Output of a DFT surrogate for real and hypothetical materials (not first-principles results)

When non-crystalline As₂₇Sb₂₆Se₂₉Si₁₈ is calculated with ML-r²SCAN+D3 (remark: a learned potential made the glass), the energy of formation (E_form) is -0.1 eV atom⁻¹.